Surrogate-model predictions

Crystal & Case & Functional & Binding energy, neutral complex from neutral partners [eV] \\
\hline
ferroelectric orthorhombic HfO2 & Mn_i-O_i complex & ML-HSE06 & 3.03 \\